Learned estimates of DFT results for possibly hypothetical materials (not calculations)

Cu9SbPd4AuSe3 (#12) was studied in ML-r2SCAN meta-GGA, where its mean interband ε2 from 800 to 2500 nm equals 32.8.

the zirconium sulfide ZrS (#194) was studied in ML-r2SCAN meta-GGA, where its mean interband ε2 from 800 to 2500 nm equals 33.6.

Within ML-r2SCAN meta-GGA, intermetallic YCoCu2In4 (#166) is found to have a mean interband ε2 from 800 to 2500 nm of 34.0.

Within ML-r2SCAN meta-GGA, Hf4InSiTe2 (P-6m2) is found to have a mean interband ε2 from 800 to 2500 nm of 27.5.

Within ML-r2SCAN meta-GGA, SeIrNiAl (#119) is found to have a mean interband ε2 from 800 to 2500 nm of 26.1.

the strontium nickel palladium silicide SrNiPdSi2 (#119) was studied in ML-r2SCAN meta-GGA, where its mean interband ε2 from 800 to 2500 nm equals 20.6.

Ba2TiSi2Ge3 (#44) was studied in ML-r2SCAN meta-GGA, where its mean interband ε2 from 800 to 2500 nm equals 21.6.

Within ML-r2SCAN meta-GGA, intermetallic La2RhGa3 (#69) is found to have a mean interband ε2 from 800 to 2500 nm of 39.9.

SrNi2Mg (P63/mmc) was studied in ML-r2SCAN meta-GGA, where its mean interband ε2 from 800 to 2500 nm equals 16.8.

Ca4Zn3In2Ga3Ag8 (#5) was studied in ML-r2SCAN meta-GGA, where its mean interband ε2 from 800 to 2500 nm equals 48.4.

ScY2Pd4Al3 (P-4m2) was studied in ML-r2SCAN meta-GGA, where its mean interband ε2 from 800 to 2500 nm equals 38.5.

Within ML-r2SCAN meta-GGA, the lanthanum ruthenium rhodium boride LaRuRh2B (#123) is found to have a mean interband ε2 from 800 to 2500 nm of 20.5.

Within ML-r2SCAN meta-GGA, Sr4Cu3Ag (P4/mmm) is found to have a mean interband ε2 from 800 to 2500 nm of 7.9.

intermetallic Ga2Ni4ZnAl (#164) was studied in ML-r2SCAN meta-GGA, where its mean interband ε2 from 800 to 2500 nm equals 12.1.

SrNi2Pd (R-3m) was studied in ML-r2SCAN meta-GGA, where its mean interband ε2 from 800 to 2500 nm equals 26.8.

Within ML-r2SCAN meta-GGA, SmTeAsO (#129) is found to have a mean interband ε2 from 800 to 2500 nm of 9.3.

Within ML-r2SCAN meta-GGA, intermetallic HfNi3 (#166) is found to have a mean interband ε2 from 800 to 2500 nm of 34.2.

Zr6Mn18Cu15Ag4Pt5 (#65) was studied in ML-r2SCAN meta-GGA, where its mean interband ε2 from 800 to 2500 nm equals 43.8.

CaTi3Te3Pd3Se2 (P-3m1) was studied in ML-r2SCAN meta-GGA, where its mean interband ε2 from 800 to 2500 nm equals 13.9.

Within ML-r2SCAN meta-GGA, intermetallic LiCu5NiPt3 (#123) is found to have a mean interband ε2 from 800 to 2500 nm of 40.8.

ScNi7 (Fm-3m) was studied in ML-r2SCAN meta-GGA, where its mean interband ε2 from 800 to 2500 nm equals 50.0.

Within ML-r2SCAN meta-GGA, intermetallic TbFePdAl (#216) is found to have a mean interband ε2 from 800 to 2500 nm of 40.6.

La2Al9Ga6Ru5 (P42/nnm) was studied in ML-r2SCAN meta-GGA, where its mean interband ε2 from 800 to 2500 nm equals 23.0.

intermetallic YPt2Au3 (#44) was studied in ML-r2SCAN meta-GGA, where its mean interband ε2 from 800 to 2500 nm equals 36.0.